Estimates for ideal, clean interfaces

Ta (111)/LaMg3 (111) stack by estimated r²SCAN+rVV10 => work of separation W_sep 2.89 J/m²
ThN (100)/WN (10-10) stack by estimated r²SCAN+rVV10 => work of separation W_sep 2.89 J/m²
ScPdSb (110)/MgGeP2 (110) stack by estimated r²SCAN+rVV10 => work of separation W_sep 1.6 J/m²
Pd3Te2 (021)/CuS (0001) stack by estimated r²SCAN+rVV10 => work of separation W_sep 1.29 J/m²
Hf (10-10)/Ge2ON2 (110) stack by estimated r²SCAN+rVV10 (remark: this method failed a lab check: work of separation) => work of separation W_sep 3.64 J/m²
P-6m2 ZrTe(10-11) on Pnma TiSi(210) by estimated r²SCAN+rVV10 => work of separation W_sep 2.19 J/m²
P63/mmc Zr(0001) on Cc Ga2S3(010) by estimated r²SCAN+rVV10 (remark: this method failed a lab check: work of separation) => work of separation W_sep 2.32 J/m²
cubic BN (110)/rhombohedral LaAlO3 (01-12) stack by estimated r²SCAN+rVV10 => work of separation W_sep 1.3 J/m²